# ML estimates for materials that may not exist (not simulated directly)

Calculations on K5V3F14 (Cccm) with ML-r2SCAN+U yield a density of 3.0 g/cm3.
With ML-r²SCAN, we obtain for Ca5Zn6 (C2/m) a spectral reflectance R(λ) at 633 nm of 74 %.
Calculations on Co4HfZn5 (P4/mmm) with ML-r²SCAN yield an average interband ε₂ between 800 and 2500 nm of 41.
With ML-r2SCAN+rVV10 shifted to the HSE06 gap, we obtain for C16H30NiO6 (P-1) an estimated onset–gap separation (E_onset − E_gap) of 0.35 eV.